Values estimated by a neural network for materials that may not exist (not first-principles results):

RhY3 [Pmmn] by ML-r2SCAN → cohesive energy per atom with spin-orbit coupling (SOC) 4.95 eV per atom
Zr4NiSi [I422] by ML-r2SCAN → cohesive energy per atom with spin-orbit coupling (SOC) 5.79 eV per atom
CaIrSb5 [P4/mmm] by ML-r2SCAN → cohesive energy per atom with spin-orbit coupling (SOC) 3.37 eV per atom
Fe25Co6Ni5Ir4 [P-6m2] by ML-r2SCAN → cohesive energy per atom with spin-orbit coupling (SOC) 4.84 eV per atom
Ti5NbGe4 [P4/mmm] by ML-r2SCAN → cohesive energy per atom with spin-orbit coupling (SOC) 5.06 eV per atom
Cu2GaHf4 [R-3m] by ML-r2SCAN → cohesive energy per atom with spin-orbit coupling (SOC) 5.18 eV per atom
Sr2Pt4P3Sb [P-4m2] by ML-r2SCAN → cohesive energy per atom with spin-orbit coupling (SOC) 4.53 eV per atom
Tl3Au2In3 [Cmcm] by ML-r2SCAN → cohesive energy per atom with spin-orbit coupling (SOC) 2.43 eV per atom
C24H16F4I2N4O4Ru2 [P-1] by ML-r2SCAN+rVV10 → cohesive energy per atom with spin-orbit coupling (SOC) 5.14 eV per atom
ZrNiBi2 [Fmmm] by ML-r2SCAN+rVV10 → cohesive energy per atom with spin-orbit coupling (SOC) 3.93 eV per atom
Au3Sn2Sb2 [C2/m] by ML-r2SCAN+rVV10 → cohesive energy per atom with spin-orbit coupling (SOC) 3.43 eV per atom
Y2Zr3ZnTeO13 [C2/c] by ML-r2SCAN → cohesive energy per atom with spin-orbit coupling (SOC) 6.24 eV per atom
TlIn3Ir4Se24 [P-6m2] by ML-r2SCAN → cohesive energy per atom with spin-orbit coupling (SOC) 3.17 eV per atom
Sr3CaNi6Ag2Sb8 [P3m1] by ML-r2SCAN → cohesive energy per atom with spin-orbit coupling (SOC) 3.56 eV per atom
Cr8Ga8CoMo6Pt2 [P2] by ML-r2SCAN → cohesive energy per atom with spin-orbit coupling (SOC) 4.08 eV per atom
MgPt3Zn [P21/m] by ML-r2SCAN → cohesive energy per atom with spin-orbit coupling (SOC) 4.32 eV per atom
DyNbSi2P2 [P4mm] by ML-r2SCAN → cohesive energy per atom with spin-orbit coupling (SOC) 5.20 eV per atom
ordered TaTe1.25Se0.75 [C2/m] by ML-r2SCAN+rVV10 → cohesive energy per atom with spin-orbit coupling (SOC) 4.82 eV per atom
SrIrSn [I4/m] by ML-r2SCAN → cohesive energy per atom with spin-orbit coupling (SOC) 4.29 eV per atom
CrPd2Au3 [Fddd] by ML-r2SCAN → cohesive energy per atom with spin-orbit coupling (SOC) 3.90 eV per atom
Sc2RuAg2 [I4/mmm] by ML-r2SCAN → cohesive energy per atom with spin-orbit coupling (SOC) 4.44 eV per atom
MnFe12Ge3 [P321] by ML-r2SCAN → cohesive energy per atom with spin-orbit coupling (SOC) 4.35 eV per atom
TaV4W3 [Pmmm] by ML-r2SCAN → cohesive energy per atom with spin-orbit coupling (SOC) 6.18 eV per atom
Tl2MgTa2O7 [C2/m] by ML-r2SCAN+rVV10 → cohesive energy per atom with spin-orbit coupling (SOC) 5.96 eV per atom
CaNi2MnO8 [Cmmm] by ML-r2SCAN → cohesive energy per atom with spin-orbit coupling (SOC) 4.52 eV per atom
Hf2V5Ge5S2 [P1] by ML-r2SCAN → cohesive energy per atom with spin-orbit coupling (SOC) 4.98 eV per atom
V2NiPd9 [P6/mmm] by ML-r2SCAN → cohesive energy per atom with spin-orbit coupling (SOC) 4.40 eV per atom
Ni2Pd3Cu4 [C2/m] by ML-r2SCAN → cohesive energy per atom with spin-orbit coupling (SOC) 4.17 eV per atom
LaRhAuAs2 [P4/nmm] by ML-r2SCAN → cohesive energy per atom with spin-orbit coupling (SOC) 4.59 eV per atom
Cu3SiO5 [I-42m] by ML-r2SCAN → cohesive energy per atom with spin-orbit coupling (SOC) 4.80 eV per atom
Y2Cu2Sn7Pt29 [C2] by ML-r2SCAN → cohesive energy per atom with spin-orbit coupling (SOC) 5.13 eV per atom
Na7LiAl16Sn7As [C2/m] by ML-r2SCAN → cohesive energy per atom with spin-orbit coupling (SOC) 2.97 eV per atom